Machine-learning estimates, not calculations

{"formula": "monoclinic HfO2", "sg": "P21/c", "case": "In on Hf's site next to Ni on Hf's site", "xc": "ML-estimated HSE06", "Eb (positive = bound) for neutral defects [eV]": 0.66}
{"formula": "Y2O3", "sg": "Ia-3", "case": "B migration by the interstitial mechanism, bixbyite, charge -1", "xc": "ML-estimated r2SCAN", "migration barrier [eV]": 1.75}
{"formula": "wurtzite AlN", "sg": "P63mc", "case": "I on N's site next to S on N's site", "xc": "ML-HSE06", "Eb (positive = bound) for (I_N-S_N) (q = +3) formed from I_N (q = +2) + S_N (q = +1) [eV]": -0.85}
{"formula": "diamond cubic silicon", "sg": "Fd-3m, #227", "case": "Si_i–Ni_i center", "xc": "surrogate HSE06", "Eb (positive = bound) for neutral defects [eV]": 0.79}
{"formula": "hafnium orthosilicate (HfSiO4)", "sg": "I4_1/amd, #141", "case": "Sc_Si–Mg_Si center", "xc": "ML-estimated HSE06", "Eb (positive = bound) for (Mg_Si-Sc_Si) (q = +2) formed from Mg_Si (q = +1) + Sc_Si (q = +1) [eV]": 0.65}
{"formula": "alpha-Al2O3", "sg": "R-3c", "case": "Ca on Al's site next to interstitial Ni", "xc": "ML-HSE06", "remark": "shallow levels aren't counted", "transition level ε(−1/0) measured from the VBM [eV]": 4.79}
{"formula": "beta-Si3N4", "sg": "P63/m", "case": "C on Si's site next to Nb on Si's site", "xc": "ML-HSE06", "Eb (positive = bound) for (C_Si-Nb_Si) (q = -2) formed from C_Si (q = -2) + Nb_Si (q = 0) [eV]": 1.95}
{"formula": "2H-WSe2", "sg": "P63/mmc", "case": "Be on W's site next to N on Se's site", "xc": "surrogate HSE06", "Eb (positive = bound) for (Be_W-N_Se) (q = -3) formed from Be_W (q = -2) + N_Se (q = -1) [eV]": -0.84}